β-Al0.25In0.25Ga1.5O3/β-Al0.75Ga1.25O3 on β-Al1.25Ga0.75O3(001) was studied in an ML model of a dielectric-dependent hybrid + SOC (remark: this method failed a lab check), where its valence band discontinuity ΔEv (positive if higher in the first layer) equals 0.13 eV.
Within ML-r2SCAN, the crystalline VWN₂/HfSiO₄ interface, interfacial oxygen 7 nm⁻² (remark: a learned potential made the glass; this method failed a lab check) is found to have an effective work function of the metal on the dielectric of 5.87 eV.
Within ML-r2SCAN, Li₂₀Hf₂MgN₇Cl₉ (Cm) is found to have a valence-band hole effective mass of 4.2 m_e.
Within ML-r2SCAN+D3, a-Sb–Se (32 at.% Sb and 68 at.% Se) (remark: a learned potential made the glass) is found to have an energy of formation (E_form) of -0.12 eV atom⁻¹.
Within ML-RPBE, Fe₅IrPt₄ (012) (Pmmm) is found to have an energy of chlorine adsorption with the revised Perdew–Burke–Ernzerhof (RPBE) functional of -1.05 eV.
Within ML-r2SCAN+rVV10 with HSE06 band edges, CuPd(110) on YTaO4(010) (M′-fergusonite structure) is found to have an electron injection barrier of 1.47 eV.
Within ML-HSE06, Sc12TiSi2N13 (P-3m1) is found to have a predicted band gap Eg of 0.00 eV.
W(110) in contact with MgTiO₃(0001) (ilmenite type) was studied in ML-r2SCAN+rVV10 with HSE06 band edges, where its electron injection barrier equals 0.63 eV.
The V(La) (q = 0) defect in LaGd₃Sc₃BiO₁₀ (P4̄m2) (lanthanum-rich environment) was studied in ML-r2SCAN, where its formation enthalpy equals 5.35 eV.
Within ML-r2SCAN+rVV10, ordered Ba₀.₇₅Ca₀.₂₅Ga₄Pt (100) (Pmma) is found to have a work function of 3.70 eV.
Y₄MgGa₁₂ (211) (Im3̄m) was studied in ML-r2SCAN+rVV10, where its γ_surf equals 1.11 J m⁻².
Within ML-HSE06 + SOC, a Si₁₋ₓGeₓ (x = 0.78125)/Sc heterostructure grown on GaSb(001) (remark: this method failed a lab check) is found to have a valence band discontinuity ΔEv (positive if higher in the first layer) of 1.09 eV.
a film of P6₃/mmc GaS(0001) on P6₃mc GaN(101̄0) was studied in ML-r2SCAN+rVV10 with HSE06 band edges, where its valence band discontinuity ΔEv (positive if higher in the film) equals 0.23 eV.
Within ML-r2SCAN, Sb₃O₄Br (P2/c) (remark: without LO-TO splitting) is found to have a highest Γ-point phonon frequency of 732 cm⁻¹.
CaPdRu₄ (Cmcm) was studied in ML-r2SCAN, where its bulk modulus B0 equals 162 GPa.
a-SiLaGaYOx (Si:La:Ga:Y = 41:33:15:11) was studied in ML-r2SCAN (remark: a learned potential made the glass), where its energy of formation (E_form) equals -3.24 eV atom⁻¹.
Within ML-r2SCAN+rVV10, NaTl₃Te₂ (101̄) (C2/m) is found to have an ionization potential of 4.11 eV.
an AlₓGa₁₋ₓAs (x = 0.875)/Al₀.₉₃₇₅Ga₀.₀₆₂₅As₀.₇₅Sb₀.₂₅ heterostructure grown on GaAs(001) was studied in ML-HSE06 + SOC (remark: this method failed a lab check), where its conduction band discontinuity ΔEc (positive if higher in the second layer) equals -0.09 eV.
Within ML-r2SCAN, Zr₂PdAu (P4/mmm) is found to have a free-carrier plasma frequency of 5.72 eV.
Within ML-r2SCAN, W₂CrAu₅B₂ (P4/mbm) is found to have a predicted band gap Eg of 0.00 eV.
Pr3InN (Pm-3m) was studied in ML-r2SCAN+rVV10, where its free-carrier plasma frequency equals 3.16 eV.
The F(O) defect in tetragonal garnet calcium metagermanate (Δμ at the growth limit of lowest defect ΔHf) was studied in ML-r2SCAN with HSE06 band edges (remark: further charges may be stable), where its formation energy with the Fermi level at midgap equals -0.04 eV.
Within ML-r2SCAN, a dilute Au solute in Zr (P63/mmc) is found to have a solution energy relative to the elemental solute of -0.70 eV.
Within ML-r2SCAN+rVV10 with HSE06 band edges, 1L-BiOBr supported on AuIn₂(111) (remark: this method failed a lab check) is found to have an electron injection barrier of -0.41 eV.